Estimates, from a fitted model

For each compound: ML-estimated high-frequency permittivity; ML-estimated band gap E_g [eV]; ML-estimated linear thermal expansion coefficient [10⁻⁶/K]; ML-estimated formation enthalpy [eV/atom]
Al0.64In0.13Ga0.23N0.99O0.01, 4.5 4.14 4.4 -1.22
ZnSF8, 1.9 7.96 24.2 -2.11
K0.25Rb0.75F, 1.9 10.01 31.3 -2.89
strontium gallium bismuth oxide SrGaBiO4, 4.0 3.17 11.0 -2.19
CsAuCl4, 3.2 2.43 35.9 -1.09
B0.85Lu0.15Br3, 3.3 4.56 31.0 -0.89
strontium aluminum indium oxide SrAl2In2O7, 3.2 4.20 7.0 -2.78
Ge0.8Y0.2O1.893, 3.4 5.11 4.4 -2.35
LaMnAsS, 9 0.92 13.3 -1.53
Sn2Sb2Te4Se, 37 0.51 18.3 -0.27
strontium magnesium iron oxide Sr2Mg2Fe12O22 [R-3m], 4.9 1.93 9.1 -2.03
potassium iron telluride K3FeTe3, 4.9 1.29 29.7 -0.89
rubidium zirconium zinc fluoride RbZr3ZnF15, 2.1 7.89 12.4 -3.73
lanthanum cobalt selenide La2CoSe4, 9 0.99 14.2 -1.70
NH4BrO4, 2.7 4.00 35.7 -0.30
Rb2RuCl6, 3.6 1.71 35.6 -1.51
lanthanum ytterbium sulfide La5YbS9, 6.8 1.94 12.6 -2.43
indium rhodium oxide In2RhO4, 5.0 1.72 7.4 -1.60
LaGaS2O, 5.9 2.75 12.5 -2.19
aluminum gallium antimonide Al0.6Ga0.4Sb, 12 1.31 5.2 -0.25
GaFe(BiO3)2, 5.5 2.24 7.9 -1.57
cesium carbide CsC3 [I4/mcm], 2.7 4.30 24.1 0.12
chlorine(V) fluoride (ClF5), 2.3 5.02 44.0 -0.71
RbFe(SO4)2, 2.9 2.57 14.3 -1.77